Formula; Symmetry; System; Theory; E_surf [J m⁻²]
RbCsSiTe2Se(132) surface; C2/m; -; ML-r2SCAN+rVV10; 0.2
Mg2PdIn; F-43m; (110) surface; ML-r²SCAN; 0.8
Rh3Mo2Nb(01-11) surface; P-3m1; -; ML-r2SCAN+rVV10; 3.1
AlNiLi2(100) surface; F-43m; -; ML-r²SCAN; 1.2
LaAu3Pt2; P6/mmm; (11-20) surface; ML-r²SCAN; 1.2
Co3CuSn2(21-31) surface; R-3m; -; ML-r²SCAN; 1.2
Mo2UNa2O10(10-1) surface; P-1; -; ML-r²SCAN; 0.3
iron oxybromide(010) surface; Pmmn; -; ML-r²SCAN; 0.1